Machine-learning estimates, not calculations

compound & symmetry & case & method & binding energy of the pair in charge state +4 [eV] \\
\hline
monoclinic HfO2 & P21/c & N_O-V_O pair & surrogate HSE06 & -0.38 \\